Surrogate-model predictions

Within ML-predicted r2SCAN+rVV10, Sm2O2Te(103) covered by RbTbS2(10-14) is found to have a work of separation of 0.87 J/m2.